formula  symmetry  case  functional  remark  result
OsNi$_3$  P6$_3$/mmc, #194  -  ML-r²SCAN  -  predicted energy gap 0.00 eV
Y$_2$MgSc$_2$  P4/mbm, #127  (111) facet  ML-r²SCAN  -  work function 3.25 eV
BaZrO3/Ba0.5Ca0.5Zr0.25Hf0.75O3 on BiScO3(001)  -  -  an ML model of a dielectric-dependent hybrid with spin–orbit coupling  this method failed a lab check  electron barrier from BaZrO$_3$ into Ba$_{0.5}$Ca$_{0.5}$Zr$_{0.25}$Hf$_{0.75}$O$_3$ 0.54 eV
Ca$_2$YCsAsBr$_5$  R$\bar{3}$m, #166  neutral bromine vacancy, Br-rich growth conditions  ML-r2SCAN+rVV10  -  defect formation enthalpy ΔH$_f$ 4.43 eV
Im$\bar{3}$m Li(110) grown on Pbcn AlTaO$_4$(010)  -  -  ML-r2SCAN+rVV10  this method failed a lab check  work per unit area to separate the interface into two free surfaces 1.58 J/m²
La$_2$ScIr$_2$Pd$_4$  Fd$\bar{3}$m, #227  -  ML-PBEsol with spin–orbit coupling  -  resistivity ρ at 300 K 39.4 uOhm cm
ScAl(GaO3)2  P21  -  ML-HSE  -  predicted energy gap 5.33 eV
BaSn$_3$O$_4$  P$\bar{6}$2c, #190  interstitial palladium  an ML model of the study of a defect (r2SCAN, against HSE06's band edges)  further charges may be stable  defect formation energy (DFE) with E$_F$ at the center of the band gap, under defect-favoring growth conditions 1.63 eV
P63/m Ti3Se4(10-10) on Fd-3m CoCr2O4(100)  -  -  ML-r2SCAN+rVV10 with HSE06 band edges  this method failed a lab check  Schottky barrier to the conduction band 1.69 eV
sodium hexachloroplumbate (Na$_2$PbCl$_6$)  R$\bar{3}$, #148  -  ML-r2SCAN+rVV10  -  CBM effective mass 1.46 mₑ
Y$_2$Cr$_2$N$_3$  C2/m, #12  (001) facet  ML-RPBE  -  DFT-RPBE adsorption energy E$_{ads}$ of H -0.87 eV
ZrMo$_2$W$_7$N$_5$  I4/mmm, #139  -  ML-r²SCAN  -  heat of formation -0.56 eV/atom